Learned estimates of DFT results (not simulated directly).

Compound; Space group; System; Theory; Formation energy [eV]
GaAgOSe; Cc; neutral Ag-site vacancy (VAg), Ag-rich; ML-r2SCAN+rVV10; 0.50
La2FeTe4; I-4m2; neutral Fe vacancy, Fe-rich; ML-r2SCAN+rVV10; 0.02
Y2HfN3; P63/mmc; neutral N vacancy, N-rich; ML-r2SCAN meta-GGA; 4.21
NiAlGe; P6/mmm; neutral Al vacancy, Al-rich; ML-r2SCAN meta-GGA; 1.73